Machine-learning estimates for real and hypothetical materials.

DyYGaAg [#176], (10-10) facet by ML-r2SCAN+rVV10 -> electron work function 3.36 eV
YPd2Au [#123], (111) facet by ML-r2SCAN+rVV10 -> electron work function 4.21 eV
Y8PtGe3Te4 [#148], (2-1-13) facet by ML-DFT-r2SCAN -> electron work function 3.59 eV
SrCuGe2 [#164], (10-13) facet by ML-r2SCAN+rVV10 -> electron work function 3.54 eV